Properties predicted by machine learning for known or invented materials:

With ML-HSE06 on a learned potential's paths, we obtain for migration of the Au interstitial in tetragonal FrAuH3 in I4/mmm (path: the easiest) a migration barrier of 0.38 eV. Calculations on rhombohedral CsBrF6 in R-3 with ML-r²SCAN (remark: without LO-TO splitting) yield a highest zone-center phonon frequency of 550 cm-1. Calculations on tetragonal TiCa2 in P4/mmm with ML-r²SCAN yield a bulk modulus of 26.2 GPa. Calculations on Pt3Te4 on AlGaN2(000-1) with ML-r2SCAN with HSE06 band edges (remark: this method failed a lab check) yield an electron barrier of 3.17 eV. Calculations on Ge on As's site in BeSnAs2 in P-4m2 (in the growth that favours it most) with ML-r2SCAN+rVV10 with HSE06 band edges (remark: further charges may be stable) yield a formation energy with Fermi level in mid gap of 0.71 eV. Calculations on triclinic Rb2NbTe3 in P-1 with ML-r2SCAN+rVV10 yield a mean electron effective mass of 2.58 m_e. With ML-HSE, we obtain for the (010) facet of monoclinic PbPt2O6 in C2/m (from the bulk band edges) an ionization energy of 7.61 eV. With ML-r2SCAN+rVV10 with HSE06 band edges, we obtain for Re(0001) on top of orthorhombic perovskite-structured YAlO3(100) an electron barrier of 3.21 eV. With ML-GGA-PBEsol, we obtain for orthorhombic Zn3In3Cu2O6 in Cmc21 an estimated band gap of 0.00 eV. With ML-r2SCAN+U, we obtain for monoclinic C10H18MnN4O10 in C2/m a mean electron effective mass of 6.1 m_e. Calculations on a-Te56S38Ge6 with ML-r2SCAN+rVV10 (remark: a learned potential made the glass) yield a density of 4.58 g/cm³. Calculations on Rh(111) on LiYF4(101) (scheelite structure) with ML-r2SCAN+rVV10 with HSE06 band edges yield an electron barrier of 4.65 eV. Calculations on orthorhombic Sc3Ag4Al4 in Immm with ML-r²SCAN (remark: without LO-TO splitting) yield a highest zone-center phonon frequency of 350 cm-1. Calculations on cubic Fr2MnGeCl6 in Fm-3m with ML-r2SCAN+U+rVV10 yield a hole mass of 0.93 m_e. With an ML model of a dielectric-dependent hybrid with spin–orbit coupling, we obtain for a KNbO3/LaGa0.5Sc0.5O3 heterostructure, pseudomorphic on Ba0.5Ca0.5TiO3(001) (remark: this method failed a lab check) a hole barrier from the first layer into the second of 0.00 eV. With ML-HSE, we obtain for amorphous As87La9Al4 oxide (remark: a learned potential made the glass) an estimated gap with tail states of 4.49 eV. Calculations on the (10-1) facet of monoclinic Sr2RhAs in P21/m with ML-RPBE yield an adsorption energy of O by RPBE of -1.00 eV. With ML-r²SCAN, we obtain for the (112) facet of tetragonal CaNi4As3 in P4/mmm a work function of 4.26 eV. Calculations on a missing Au atom in hexagonal Rb8AuIn11 in P63/m with ML-r2SCAN with HSE06 band edges (remark: further charges may be stable) yield a transition level above valence band (+1/0) of 0.54 eV. With ML-r²SCAN, we obtain for hexagonal KRb2LiMg2H8 in P63/mmc a hole mass of 1.44 m_e. With ML-HSE06 with spin–orbit coupling, we obtain for GaAs0.5P0.375Sb0.125/In0.125Al0.875P on AlAs(001) (remark: this method failed a lab check) an electron barrier from the first layer into the second of -0.35 eV. With ML-r2SCAN, quasi-harmonic to first order, we obtain for tetragonal MgTi2Ta in P4/mmm a mean linear thermal expansion at 300 K by r2SCAN of 8.8 10⁻⁶/K. With ML-HSE, we obtain for BiMnSe2Cl in C2/m an electronic permittivity of 8.3. With ML-r2SCAN with HSE06's shift, we obtain for amorphous Mg57Ti43 oxynitride with 13% N (remark: a learned potential made the glass; this method failed a lab check) an estimated Tauc gap of 3.89 eV. Calculations on NiSi2 on Ge(111) with ML-r2SCAN with HSE06 band edges (remark: this method failed a lab check) yield an electron barrier of 0.61 eV. With an ML model of a learned potential, we obtain for amorphous La48Si34Al18 oxynitride with 31% N a density of 4.82 g/cm³. With ML-r²SCAN, we obtain for monoclinic Li2Ca4ZrTaSi4O17F in P21 a hole mass of 10.1 m_e. Calculations on Bi(0001) on top of Ca-ended orthorhombic perovskite-structured CaTiO3(010) with ML-r2SCAN+rVV10 with HSE06 band edges yield an electron barrier of 2.04 eV. Calculations on a Zn0.5625Mg0.4375S0.6875Se0.3125/Al0.375Ga0.625As0.25Sb0.75 heterostructure, pseudomorphic on GaAs(110) with ML-HSE06 with spin–orbit coupling (remark: this method failed a lab check) yield an electron barrier from the first layer into the second of -0.09 eV. With ML-r²SCAN, we obtain for the (10-1) facet of monoclinic ordered SrSn0.5Ge0.5 in P21/m a surface energy of 0.47 J/m2. Calculations on the (010) facet of orthorhombic MgPt3O6 in Cmmm (from the bulk band edges) with ML-HSE yield an ionization energy of 5.74 eV. Calculations on the (11-20) surface of Rb2SeO4 in R3m with ML-r²SCAN yield an ionization energy of 6.36 eV.